ML estimates for possibly hypothetical materials:

## Th2Zr6B3Ir24 [Cmm2]
ML-DFT-r2SCAN results
B_0: 277 GPa

## InZn8Cu15Ge8S32 [P-1]
ML-r2SCAN+D4 results
B_0: 79 GPa

## C13H9VNO5 [P-1]
ML-r2SCAN+rVV10 results
B_0: 18.2 GPa

## Y2ZnSe4 [Pnma]
ML-DFT-r2SCAN results
B_0: 58 GPa